Surrogate-model predictions for possibly hypothetical materials (not calculations):

## intermetallic Sr2Ir2Zn3 (space group No. 12)
ML-r2SCAN meta-GGA results
resistivity times mean free path along best axis: 14.7 ×10⁻¹⁶ Ω m²